According to ML-r²SCAN, Ni and S on each other's sites in Mn2Ni21S17 (R32) (charge: 0) has an antisite pair formation energy (nearby sites) of 3.51 eV.
According to ML-r²SCAN, the P–Ir antisite pair in Y₂IrP (Amm2) (charge: 0) has an antisite pair formation energy (nearby sites) of 1.44 eV.
At the ML-r²SCAN level, the Fe–Lu antisite pair in Lu₂FeB₆ (Pbam) (charge: 0) shows an antisite pair formation energy (nearby sites) of 5.30 eV.
According to ML-r2SCAN+rVV10, the Ga–Se antisite pair in Cu₂GaSe₃ (Imm2) (charge: 0) has an antisite pair formation energy (nearby sites) of 2.75 eV.
At the ML-r²SCAN level, the Ca–Sr antisite pair in SrCaSi (Pnma) (charge: 0) shows an antisite pair formation energy (nearby sites) of 0.35 eV.
According to ML-r²SCAN, Ga and Zn on each other's sites in ScZnGa2 (I-42m) (charge: 0) has an antisite pair formation energy (nearby sites) of 0.16 eV.
According to ML-r²SCAN, the Ba–Ru antisite pair in Ba₂RuO₄ (P2₁/c) (charge: 0) has an antisite pair formation energy (nearby sites) of 4.43 eV.
According to ML-r²SCAN, the Ta–Hg antisite pair in HgTa₂(P₂O₇)₃ (P2₁/c) (charge: 0) has an antisite pair formation energy (nearby sites) of 2.68 eV.